Estimates for ideal, clean interfaces

BaTiO₃ (110) [P4mm] with a Ca (100) [Fm3̄m] overlayer
functional: estimated r2SCAN+rVV10
remark: this method failed a lab check: work of separation
W_sep: 1.7 J m⁻²

Mg (0001)/monoclinic tungsten trioxide-type WO₃ (1̄01)
functional: estimated r2SCAN+rVV10
remark: this method failed a lab check: a work of adhesion's change between two substrates
W_sep: 1.7 J m⁻²

Pd (001)/BN (110) (zinc blende type)
functional: estimated r2SCAN+rVV10
remark: this method failed its lab check
W_sep: 1.9 J m⁻²

Hf (0001)/TiSi₂ (111) (C49 type)
functional: estimated r2SCAN+rVV10
remark: this method has passed no lab check, and failed one on pairs that react
W_sep: 3.8 J m⁻²

TiO₂ (110) [P4₂/mnm] with a Li₂PdO₂ (011) [Immm] overlayer
functional: estimated r2SCAN+rVV10
W_sep: 0.6 J m⁻²

BiAlO₃ (112̄0) [R3c] with a GeSe (001) [Pnma] overlayer
functional: estimated r2SCAN+rVV10
W_sep: 0.7 J m⁻²

Ce (111)/Al₂O₃ (011̄2) (corundum type)
functional: estimated r2SCAN+rVV10
remark: this method failed a lab check: a work of adhesion's change between two substrates
W_sep: 1.6 J m⁻²

Ni (110) [Fm3̄m] with an Au (100) [Fm3̄m] overlayer
functional: estimated r2SCAN+rVV10
W_sep: 3.3 J m⁻²

P63/mmc La(0001) on P63/mmc Li3As(10-10)
functional: estimated r2SCAN+rVV10
remark: this method failed a lab check: work of separation
W_sep: 0.9 J m⁻²

SrMg (100) [Pm3̄m] with a Fe (100) [Im3̄m] overlayer
functional: estimated r2SCAN+rVV10
W_sep: 2.7 J m⁻²

I4/mcm Ni2B(110) on R-3m PdCoO2(01-15)
functional: estimated r2SCAN+rVV10
W_sep: 3.5 J m⁻²

Nb₅Te₄ (110) [I4/m] with a TiAlN₂ (001) [P4/mmm] [rock salt (100)] overlayer
functional: estimated r2SCAN+rVV10
W_sep: 1 J m⁻²